Estimated by a model fitted to DFT

| crystal | functional | remark | work of separation [J/m²] |
|---|---|---|---|
| film of hexagonal TaSi2(0001) on hexagonal BaAgSb(0001) | ML-r²SCAN+rVV10 | this method failed a lab check: work of separation | 0.73 |